Calculated results with some random noise added

wurtzite gallium nitride (space group P6_3mc), silicon-vacancy pair (Si_Ga–V_N) by approximate HSE06 => pair binding energy (energy cost of separating the pair) for Si_Ga¹⁺ + V_N¹⁻ ⇌ (Si_Ga-V_N)⁰ -0.06 eV
cuprite (copper(I) oxide), chlorine-chlorine pair (Cl_O–Cl_O) by approximate HSE06 => pair binding energy (energy cost of separating the pair) for Cl_O¹⁺ + Cl_O¹⁺ ⇌ (Cl_O-Cl_O)²⁺ 0.11 eV
cubic scandia, nitrogen-silicon pair (N_O–Si_Sc) by approximate HSE06 (remark: N_O–Si_Sc(+6) may not be converged; the host may rearrange around N_O–Si_Sc(+6)) => pair binding energy (energy cost of separating the pair) for N_O⁴⁺ + Si_Sc¹⁺ + h⁺ ⇌ (N_O-Si_Sc)⁶⁺ 1.38 eV
m-hafnia, sulfur-tungsten pair (S_O–W_Hf) by approximate HSE06 (remark: a level of S_O–W_Hf may be missing) => pair binding energy (energy cost of separating the pair) for S_O⁰ + W_Hf¹⁻ ⇌ (S_O-W_Hf)¹⁻ 1.3 eV
periclase (magnesium oxide), nitrogen-sodium pair (N_O–Na_Mg) by approximate HSE06 => pair binding energy (energy cost of separating the pair) for N_O¹⁺ + Na_Mg¹⁻ ⇌ (N_O-Na_Mg)⁰ 0.94 eV
cubic diamond (carbon), germanium-oxygen pair (Ge_C–O_C) by approximate HSE06 => pair binding energy (energy cost of separating the pair) for Ge_C⁰ + O_C¹⁻ ⇌ (Ge_C-O_C)¹⁻ 2.72 eV
alpha-beryllium oxide, vacancy-hydrogen pair (V_Be–H_i) by approximate HSE06 => pair binding energy (energy cost of separating the pair) for V_Be⁰ + H_i¹⁺ ⇌ (V_Be-H_i)¹⁺ 2.33 eV
zinc-blende ZnSe (space group F-43m), lithium-nitrogen pair (Li_Zn–N_Se) by approximate HSE06 => pair binding energy (energy cost of separating the pair) for Li_Zn¹⁻ + N_Se¹⁻ ⇌ (Li_Zn-N_Se)²⁻ -0.81 eV